Surrogate-model predictions

| Formula | Space group | System | Theory | Result |
|---|---|---|---|---|
| monoclinic HfO2 | P21/c | Al on Hf's site next to interstitial Cu | ML-estimated HSE06 | neutral binding energy 5.22 eV |
| zinc-blende CdTe | F-43m | substitutional Sc on the Cd site and a single Be interstitial on neighbouring sites | surrogate HSE06 | binding energy, neutral complex from neutral partners 0.23 eV |